Predictions of a model fitted to DFT (not first-principles results)

When Y2(SO3)3 (P63/m) is calculated with ML-r2SCAN shifted to the HSE06 gap, the refractive-index anisotropy at 589 nm is 0.055.